Calculated results with some random noise added

monoclinic HfO2 [P21/c], Ba on Hf's site next to Sc on Hf's site by approximate HSE06 hybrid DFT => association energy (isolated defects minus complex) for Ba_Hf′′ + Sc_Hf′ ⇌ (Ba_Hf–Sc_Hf)′′′ -0.23 eV
4H-SiC, complex of substitutional magnesium on the silicon site and substitutional arsenic on the silicon site by approximate HSE06 hybrid DFT => association energy (isolated defects minus complex) for As_Si^• + Mg_Si′ ⇌ (As_Si–Mg_Si)^× 0.32 eV
low quartz (SiO2), complex of substitutional tin on the silicon site and substitutional hafnium on the silicon site by approximate HSE06 hybrid DFT => (0/+) level relative to the valence band maximum 0.93 eV
wurtzite GaN [P63mc], complex of substitutional calcium on the gallium site and substitutional arsenic on the nitrogen site by approximate HSE06 hybrid DFT (remark: As_N–Ca_Ga(+4) can rearrange into a lower defect; As_N–Ca_Ga(+4) may not be converged; As_N–Ca_Ga can rearrange into a lower defect; the host may rearrange around As_N–Ca_Ga(+4)) => association energy (isolated defects minus complex) for Fermi level at the valence band maximum 1.68 eV
Ga2O3 [C2/m], diffusion of the Hf_Ga-V_Ga complex, β-phase, 2- charge state by approximate r2SCAN meta-GGA (remark: r2SCAN's barrier changed by -0.35 eV from the smaller supercell to the larger, so it may not be converged in the cell's size) => migration energy along [0 1 0] 2.54 eV
wurtzite AlN [P63mc], complex of substitutional titanium on the aluminum site and substitutional lithium on the aluminum site by approximate HSE06 hybrid DFT => association energy (isolated defects minus complex) for Li_Al′′ + Ti_Al^× ⇌ (Li_Al–Ti_Al)′′ 0.39 eV
m-ZrO2, complex of substitutional niobium on the zirconium site and substitutional nitrogen on the oxygen site by approximate HSE06 hybrid DFT => association energy (isolated defects minus complex) for Fermi level in the middle of the gap 0.67 eV